Estimated by a model fitted to DFT

| compound | theory | remark | ideal work of separation (W_sep) [J/m2] |
|---|---|---|---|
| film of LiTl(100) (Pm-3m) on VRh3(110) (Pm-3m) | ML-predicted r²SCAN+rVV10 | - | 2.81 |
| film of Nb5B6(010) (Cmmm) on KMgF3(110) (Pm-3m) | ML-predicted r²SCAN+rVV10 | this method failed a lab check: work of separation | 0.93 |
| film of MgO2H2(0001) (P-3m1) on MnTe(0001) (P63/mmc) | ML-predicted r²SCAN+rVV10 | - | 0.22 |
| film of NdCd(110) (Pm-3m) on Si(110) (Fd-3m) | ML-predicted r²SCAN+rVV10 | this method failed a lab check: work of separation | 2.58 |
| film of HfW2(110) (Fd-3m) on BaSrTi2O6(100) (I4mm) [perovskite (110)] | ML-predicted r²SCAN+rVV10 | this method failed a lab check: work of separation | 2.72 |
| film of LaH2(111) (Fm-3m) on CsAgO(100) (I4/m) | ML-predicted r²SCAN+rVV10 | this method failed a lab check: work of separation | 0.71 |
| film of Pt2Si(100) (I4/mmm) on Rh(100) (Fm-3m) | ML-predicted r²SCAN+rVV10 | - | 3.91 |
| film of RuO2(101) (P42/mnm) on GdAlO3(110) (Pnma) | ML-predicted r²SCAN+rVV10 | this method failed a lab check: work of separation | 2.1 |
| film of ScNi2(110) (Fd-3m) on RbGeI3(110) (Pm-3m) | ML-predicted r²SCAN+rVV10 | this method failed a lab check: work of separation | 1.79 |
| film of Ti8C5(0001) (R-3m) on PrB6(111) (Pm-3m) | ML-predicted r²SCAN+rVV10 | - | 4.05 |
| film of TiRu(110) (Pm-3m) on Nb4AlC3(0001) (P63/mmc) | ML-predicted r²SCAN+rVV10 | - | 4.92 |
| film of Ta2C(01-11) (P-3m1) on Co2Al9(101) (P21/c) | ML-predicted r²SCAN+rVV10 | - | 3.58 |
| Fm-3m Ag(110) on Fm-3m Co2MnSn(110) | ML-predicted r²SCAN+rVV10 | - | 2.4 |
| film of LaZn(110) (Pm-3m) on CaNb2O6(010) (Pbcn) | ML-predicted r²SCAN+rVV10 | this method failed a lab check: work of separation | 1.79 |
| film of Dy(0001) (P63/mmc) on K2SiF6(111) (Fm-3m) | ML-predicted r²SCAN+rVV10 | this method failed a lab check: work of separation | 0.54 |
| film of KCl(110) (Fm-3m) on ZnSnF6(01-12) (R-3) | ML-predicted r²SCAN+rVV10 | - | 0.5 |
| film of Al(100) (Fm-3m) on CdP2(100) (Pna21) | ML-predicted r²SCAN+rVV10 | this method failed a lab check: work of separation | 0.86 |
| film of Ni3Sn4(20-1) (C2/m) on Mo(111) (Im-3m) | ML-predicted r²SCAN+rVV10 | - | 3.61 |
| P63/mmc Hf(0001) on C2/c SnNb2O6(100) | ML-predicted r²SCAN+rVV10 | this method failed a lab check: work of separation | 2.04 |
| film of Ti5Si3(0001) (P63/mcm) on Cr2AlC(0001) (P63/mmc) | ML-predicted r²SCAN+rVV10 | - | 5.04 |
| I4/mcm Co2B(101) on Fm-3m Cu(111) | ML-predicted r²SCAN+rVV10 | - | 3.47 |
| film of W(110) (Pm-3n) on SrZrN2(10-14) (R-3m) | ML-predicted r²SCAN+rVV10 | this method failed a lab check: work of separation | 2.62 |
| P6/mmm YCo5(10-10) on Pbcn Mo2C(010) | ML-predicted r²SCAN+rVV10 | - | 4.53 |
| Fm-3m Co2FeSi(111) on Fd-3m Ge(110) | ML-predicted r²SCAN+rVV10 | this method failed a lab check: work of separation | 3.63 |